1. monoclinic Tl<sub>2</sub>Na<sub>3</sub>AcO<sub>6</sub> [C2/m]: ML-DFT (r2SCAN) effective mass (holes) 3.3 m0
2. tetragonal CsCaAgPbS<sub>4</sub> [I-4]: ML-DFT (r2SCAN) effective mass (holes) 1.47 m0
3. trigonal KLaFe(CN)<sub>6</sub> [P-31c]: ML-DFT (r2SCAN) effective mass (holes) 8.5 m0
4. tetragonal K<sub>2</sub>HfZrO<sub>2</sub>N<sub>2</sub> [P4/mmm]: ML-DFT (r2SCAN) effective mass (holes) 0.60 m0
5. orthorhombic K<sub>4</sub>PdGe<sub>2</sub>O<sub>7</sub> [Pna2<sub>1</sub>]: ML-DFT (r2SCAN) effective mass (holes) 16.2 m0
6. triclinic C<sub>17</sub>H<sub>13</sub>BrCl<sub>4</sub>O<sub>2</sub> [P-1]: ML-r²SCAN+rVV10 effective mass (holes) 9.4 m0
7. triclinic BaLaSc<sub>2</sub>As<sub>2</sub>S<sub>10</sub> [P-1]: ML-r²SCAN+rVV10 effective mass (holes) 2.70 m0
8. orthorhombic KNb<sub>3</sub>NiCl<sub>11</sub> [Pnma]: ML-r²SCAN+U effective mass (holes) 6.8 m0
9. Ba2CeV2N6 [I4/mmm]: ML-DFT (r2SCAN) effective mass (holes) 1.14 m0
10. triclinic Mg<sub>2</sub>BiIrBr<sub>7</sub>Cl<sub>3</sub> [P-1]: ML-r²SCAN+rVV10 effective mass (holes) 3.19 m0
11. orthorhombic Rb<sub>2</sub>HgSe<sub>2</sub> [Ibam]: ML-r²SCAN+rVV10 effective mass (holes) 2.39 m0
12. tetragonal Ca<sub>2</sub>SnO<sub>4</sub> [P4<sub>2</sub>/ncm]: ML-DFT (r2SCAN) effective mass (holes) 4.6 m0
13. orthorhombic In<sub>4</sub>GaSeCl<sub>6</sub>F<sub>7</sub> [P2<sub>1</sub>2<sub>1</sub>2<sub>1</sub>]: ML-r²SCAN+rVV10, averaged at 300 K average hole effective mass 7.5 m0
14. C6H8ClCuN2 [C2/c]: ML-r²SCAN+rVV10 effective mass (holes) 10.4 m0
15. KInBr4 [R3c]: ML-r²SCAN+rVV10 effective mass (holes) 4.4 m0
16. monoclinic V<sub>3</sub>Se<sub>5</sub>Cl<sub>7</sub> [P2<sub>1</sub>/m]: ML-r²SCAN+rVV10 effective mass (holes) 6.1 m0